Estimated by a model fitted to DFT

ML-estimated r2SCAN+rVV10 gives a MgCu2 (100)/Ge4As2Te7 (0001) stack (remark: this method failed a lab check: work of separation) a work of separation of 1.17 J/m².
ML-estimated r2SCAN+rVV10 predicts that a LaCd (111)/Cu (111) stack has a work of separation of 2.25 J/m².
ML-estimated r2SCAN+rVV10 predicts that Au(001) on AlF3(10−10) (rhombohedral trifluoride structure) (remark: this method failed a lab check: a work of adhesion's change between two substrates) has a work of separation of 0.24 J/m².
ML-estimated r2SCAN+rVV10 predicts that a BaAgSb (10-12)/SnO2 (100) stack has a work of separation of 1.19 J/m².
ML-estimated r2SCAN+rVV10 predicts that a KCl (110)/CuRhO2 (10-14) stack has a work of separation of 0.48 J/m².
ML-estimated r2SCAN+rVV10 predicts that the Ru-ended RuSi (111) (caesium chloride type)/Pb (001) interface (remark: this method has passed no lab check, and failed one on pairs that react) has a work of separation of 2.01 J/m².
ML-estimated r2SCAN+rVV10 predicts that a Mo (111)/GaAs (111)B stack (remark: this method failed a lab check: work of separation) has a work of separation of 3.26 J/m².
ML-estimated r2SCAN+rVV10 predicts that a Fe4N (100)/AlTi4N3 (0001) stack has a work of separation of 5.07 J/m².
ML-estimated r2SCAN+rVV10 gives a FeNi (101)/Cu (100) stack a work of separation of 3.62 J/m².
ML-estimated r2SCAN+rVV10 gives a TmIn3 (100)/LuNbO4 (010) stack (remark: this method failed a lab check: work of separation) a work of separation of 1.03 J/m².
ML-estimated r2SCAN+rVV10 predicts that the ZrSi2 (001) (C49 type)/Ca (111) interface (remark: this method has passed no lab check, and failed one on pairs that react) has a work of separation of 1.9 J/m².
ML-estimated r2SCAN+rVV10 predicts that a ZrRu (100)/PdCu3 (100) stack has a work of separation of 3.91 J/m².